Calculated results with some random noise added

Q: What does approximate r2SCAN give for F(O) diffusing via V(O) in charge state +3 in HfO2 in P21/c (monoclinic) (remark: The guest and the vacancy have formal charges of one sign, so they may repel, and be kept together only by the definition)?
A: The hopping barrier for long-range diffusion (within the (1 0 0) plane) is 1.73 eV.